Output of a DFT surrogate (not simulated directly):

Task: estimate the ML model of a dielectric-dependent hybrid with spin–orbit coupling result for K₀.₅Ag₀.₅TaO₃/SrZrO₃ grown on CaTiO₃(001) (remark: this method failed a lab check).
Answer: electron barrier from the first layer into the second 1.76 eV